Surrogate-model predictions

Compound & Theory & Remark & Result \\
\hline
Nb2Se(001)/LaZn(110) interface & surrogate r²SCAN+rVV10 & - & work per unit area to separate the interface into two free surfaces 1.46 J m⁻² \\
Li(110) on TiN(001) (rock salt structure) & surrogate r²SCAN+rVV10 & this method has passed no lab check, and failed one on pairs that react & reversible work per unit area to separate the interface into two free surfaces 1.48 J m⁻² \\
SrPd5(10-10)/ScSe(100) interface & surrogate r²SCAN+rVV10 & - & work per unit area to separate the interface into two free surfaces 2.77 J m⁻² \\
Fm-3m TaN(100) on P4/mmm CuAu(001) & surrogate r²SCAN+rVV10 & - & work per unit area to separate the interface into two free surfaces 2.28 J m⁻² \\